Surrogate-model predictions

- AgCu$_{2}$PS$_{4}$(010) on Cu$_{2}$MgSiS$_{4}$(010): surrogate r²SCAN+rVV10 W$_{sep}$ 0.76 J m⁻²
- I4/mcm CuAl2(110) on I4/mcm Hf2Ge(101): surrogate r²SCAN+rVV10 W$_{sep}$ 2.9 J m⁻²
- PbS(110) on Rh$_{2}$S$_{3}$(010): surrogate r²SCAN+rVV10 W$_{sep}$ 0.77 J m⁻²
- Ta(110) on SrGeTeO$_{6}$(11$\bar{2}$0): surrogate r²SCAN+rVV10 (remark: this method failed a lab check: work of separation) W$_{sep}$ 4.48 J m⁻²
- BaPd(111) on V$_{2}$AlC(0001): surrogate r²SCAN+rVV10 W$_{sep}$ 2.39 J m⁻²
- Co$_{2}$FeGa(111) on NiGe(101): surrogate r²SCAN+rVV10 W$_{sep}$ 3.94 J m⁻²
- CrSb(10$\bar{1}$0) on MgGeP$_{2}$(110): surrogate r²SCAN+rVV10 (remark: this method failed a lab check: work of separation) W$_{sep}$ 1.61 J m⁻²
- RuO$_{2}$(100) on Li$_{3}$Sb(111): surrogate r²SCAN+rVV10 (remark: this method failed a lab check: work of separation) W$_{sep}$ 1.63 J m⁻²
- Fm-3m VN(100) on Fm-3m Pb(111): surrogate r²SCAN+rVV10 W$_{sep}$ 0.87 J m⁻²
- Ag$_{2}$SiO$_{3}$(010) on rhombohedral Al$_{2}$O$_{3}$(01$\bar{1}$2): surrogate r²SCAN+rVV10 W$_{sep}$ 1.21 J m⁻²
- RbSmSe$_{2}$(10$\bar{1}$4) on RbSmO$_{2}$(10$\bar{1}$4): surrogate r²SCAN+rVV10 W$_{sep}$ 0.62 J m⁻²
- Fm-3m SrF2(110) on F-43m CdTe(110): surrogate r²SCAN+rVV10 W$_{sep}$ 0.25 J m⁻²
- HfW$_{2}$(100) on BaO(100): surrogate r²SCAN+rVV10 (remark: this method failed a lab check: work of separation) W$_{sep}$ 1.95 J m⁻²
- Pm-3m Ni3Si(110) on Ia-3 Mg3P2(110): surrogate r²SCAN+rVV10 (remark: this method failed a lab check: work of separation) W$_{sep}$ 2.91 J m⁻²
- Im-3m Li(100) on Pm-3m RuAl(110): surrogate r²SCAN+rVV10 W$_{sep}$ 2.28 J m⁻²
- MgB$_{2}$(10$\bar{1}$1) on TaAs(103): surrogate r²SCAN+rVV10 W$_{sep}$ 1.86 J m⁻²
- LaH$_{2}$(111) on Ti(10$\bar{1}$1): surrogate r²SCAN+rVV10 W$_{sep}$ 2.16 J m⁻²
- LaTe(100) on YPt$_{2}$(110): surrogate r²SCAN+rVV10 W$_{sep}$ 1.99 J m⁻²
- CuPd(110) on SnO2-ended BaSnO3(001) (cubic perovskite structure): surrogate r²SCAN+rVV10 (remark: this method failed a lab check: a work of adhesion's change between two substrates) W$_{sep}$ 1.82 J m⁻²
- F-43m CdTe(100) on P4/nmm PbClF(001): surrogate r²SCAN+rVV10 W$_{sep}$ 0.2 J m⁻²
- AgMg(110)/Ti-ended Ti$_{2}$SC(0001) (211 MAX type) interface: surrogate r²SCAN+rVV10 (remark: this method has passed no lab check, and failed one on pairs that react) W$_{sep}$ 2.85 J m⁻²
- YGa$_{2}$(10$\bar{1}$1) on NaRhO$_{2}$(0001): surrogate r²SCAN+rVV10 (remark: this method failed a lab check: work of separation) W$_{sep}$ 0.78 J m⁻²
- Pm-3m TmAu(100) on Pm-3m NdCd(100): surrogate r²SCAN+rVV10 W$_{sep}$ 2.65 J m⁻²
- K$_{2}$S$_{3}$(100) on VFeSb(110): surrogate r²SCAN+rVV10 W$_{sep}$ 2.24 J m⁻²
- ScSb(100) on V(110): surrogate r²SCAN+rVV10 W$_{sep}$ 2.82 J m⁻²
- Sm(0001) on Hf(10$\bar{1}$1): surrogate r²SCAN+rVV10 W$_{sep}$ 2.72 J m⁻²
- Pm-3m TiRu(100) on R3c Ag3AsS3(11-20): surrogate r²SCAN+rVV10 (remark: this method failed a lab check: work of separation) W$_{sep}$ 3.01 J m⁻²
- Zn(0001)/MoSi-ended Mo$_{3}$Si(001) (A15 type) interface: surrogate r²SCAN+rVV10 (remark: this method has passed no lab check, and failed one on pairs that react) W$_{sep}$ 2.53 J m⁻²
- GaSb(110) on Si$_{3}$Ge(112) [diamond structure (110)]: surrogate r²SCAN+rVV10 W$_{sep}$ 1.52 J m⁻²
- LiPb(10$\bar{1}$1) on CoSn(10$\bar{1}$0): surrogate r²SCAN+rVV10 W$_{sep}$ 1.7 J m⁻²
- IrP$_{3}$(100) on orthorhombic BaTiO$_{3}$(100): surrogate r²SCAN+rVV10 W$_{sep}$ 1.14 J m⁻²
- RuGa$_{2}$(001) on LaSeF(0001): surrogate r²SCAN+rVV10 W$_{sep}$ 0.97 J m⁻²